A fitted model's guesses for materials that may not exist (not first-principles results)

| formula | space group | method | electronic permittivity |
|---|---|---|---|
| BScV2O8 | I-4m2, no. 119 | ML-HSE06 | 4.37 |
| InAc2LiCs3F13 | P-1, no. 2 | ML-HSE06 | 2.19 |
| IrCaBa2O6 | P2_1, no. 4 | ML-HSE06 | 4.82 |
| BaLaAgS2Se | Cmcm | ML-r2SCAN and r2SCAN+rVV10 | 5.89 |